Formula & Space group & Functional & Predicted least direct gap [eV] \\
\hline
MnAl$_2$Nb$_2$(AsO$_4$)$_6$ & No. 148 & ML-r2SCAN+U & 3.34 \\